Machine-learning estimates, not calculations

ML-estimated hybrid DFT (HSE06) gives Cr_i migration in diamond-cubic carbon [Fd-3m, #227] (q = +3) a migration barrier of 2.03 eV.
estimated hybrid DFT (HSE06) predicts that the complex formed by substitutional silver and substitutional indium in diamond cubic elemental silicon [Fd-3m, #227] has an association energy for EF at midgap (> 0 is attractive) of 0.97 eV.
ML-hybrid DFT (HSE06) predicts that the complex formed by substitutional lithium on the gallium site and substitutional rhenium on the gallium site in monoclinic gallium sesquioxide has an association energy for Li_Ga⁻ + Re_Ga²⁺ ⇌ (Li_Ga–Re_Ga)⁺ (> 0 is attractive) of 2.3 eV.
estimated hybrid DFT (HSE06) gives the complex formed by substitutional carbon on the oxygen site and substitutional phosphorus on the nitrogen site in sinoite (disilicon dinitride oxide) (remark: shallow levels aren't counted) a (−/2−) charge transition level below the CBM of 2.55 eV.